Machine-learned estimates follow: all values approximate what the named method would give, and none is a calculation or measurement. Some random noise has been added.

The ML-r2SCAN+rVV10 result for the film-substrate work of separation (including relaxation, with the impurity remaining on the surface where it is more stable) of TiN(001) in contact with B-ended MgB2(0001) (aluminium diboride structure) across an interface containing a sheet density of 9.2e14 O atoms per cm² (remark: this method has passed no lab check, and failed one on pairs that react) is about 1.5 J/m².
ML-r2SCAN+rVV10 puts the film-substrate work of separation (including relaxation, with the impurity remaining on the surface where it is more stable) for the TiAl(101)/TiSi-ended Mn5Si3-type Ti5Si3(0001) interface after the addition of an amount of F equivalent to 0.21 ML (remark: this method has passed no lab check, and failed one on pairs that react) at about 2.39 J/m2.
Checked the ML-r2SCAN interfacial work of separation (both surfaces relaxed, impurity retained by the one that binds it more strongly) for the Au(001)/MgO(001) (rock salt structure) stack with an amount of Ti equivalent to 1/2 ML between the layers (remark: not checked against measurements) and got about 1.1 J/m².
For the Au(001)/SiO2(101) (α-cristobalite structure) interface with 7.3e14 atoms/cm² of B (remark: this method failed a lab check: a work of adhesion's change between two substrates), we find the ML-r2SCAN+rVV10 relaxed work of separation (impurity left on the energetically preferred surface) to be 0.37 J/m2.
For Au(111) on rock salt-type VC(001) with C at an areal density of 8.2 nm^-2 between them (remark: not checked against measurements), the relaxed work of separation (impurity left on the energetically preferred surface) expected from ML-r2SCAN is about 0.4 J/m2.
We report the ML-r2SCAN relaxed separation work for the Cr(110)/C-ended tungsten carbide-type WC(0001) boundary decorated with an amount of Zr equivalent to 0.83 ML (remark: not checked against measurements) as 5.0 J/m2.
Checked the ML-r2SCAN relaxed work of separation for the Os(0001)/fluorite-type CaF2(111) boundary decorated with an amount of H equivalent to 1/2 ML (remark: not checked against measurements) and got 0.2 J/m2.
For the relaxed separation work (lower of the values for leaving the impurity on the film or on the substrate) for the CoAl(110)/Hf-ended HfB2(0001) (aluminium diboride structure) boundary decorated with 9.4 atoms of H per square nanometre (remark: not checked against measurements), the ML-r2SCAN value is 2.47 J/m².
In this work, the work of adhesion (energy per area to part the interface into relaxed surfaces, leaving the impurity where the energy is lower) for Au(111) on Mo-ended MoB2(0001) (rhombohedral MoB2 structure) with 9.1 atoms of Al per square nanometre where the two meet (remark: this method has passed no lab check, and failed one on pairs that react) at the ML-r2SCAN+rVV10 level is 3.78 J/m².
ML-r2SCAN | the Sb(0001)/Re-ended rhenium diboride-type ReB2(0001) boundary decorated with Ti at a dose of 1.3e15 cm^-2 (remark: not checked against measurements) | film-substrate work of separation (including relaxation, with the impurity remaining on the surface where it is more stable) | about 2.6 J/m2
The table lists the ML-r2SCAN relaxed adhesion energy (work per area to split the interface, minimized over which surface keeps the impurity) for a layer of Mg(0001) on a substrate of rock salt-type TiN(001) with a sheet density of 5.1e14 C atoms per cm² sandwiched between them (remark: not checked against measurements) as 1.0 J/m².
The ML-r2SCAN+rVV10 data give the relaxed work of separation (impurity left on the energetically preferred surface) for the Re(0001)/zircon-type YVO4(100) stack with 4.5e14 atoms/cm² of B between the layers (remark: this method failed a lab check: a work of adhesion's change between two substrates) as 1.3 J/m2.
Going by ML-r2SCAN, the work of adhesion (energy per area to part the interface into relaxed surfaces, leaving the impurity where the energy is lower) for rutile-type IrO2(110) coated with Au(001), with 3.8 atoms of C per square nanometre at the boundary (remark: not checked against measurements) should be 1.0 J/m².
Applied to Pd(001) bonded to Si3N4(0001) (β-silicon nitride structure) with 12.0 atoms/nm² of C in between (remark: this method failed its lab check), ML-r2SCAN+rVV10 gives the work of separation (relaxed, with the impurity staying on whichever surface gives the lower energy) as 1.9 J/m².
For the Os(0001)/CaF2(111) (fluorite structure) interface with N at a coverage of 0.38 ML (remark: this method failed a lab check: a work of adhesion's change between two substrates), the film-substrate work of separation (including relaxation, with the impurity remaining on the surface where it is more stable) expected from ML-r2SCAN+rVV10 is 0.5 J/m².
Method: ML-r2SCAN; property: work of separation; structure: a layer of Be(0001) on a substrate of Nb-ended aluminium diboride-type NbB2(0001) with Ti impurities at 1.0e15 cm⁻² sandwiched between them (remark: not checked against measurements); value: about 3.2 J/m².
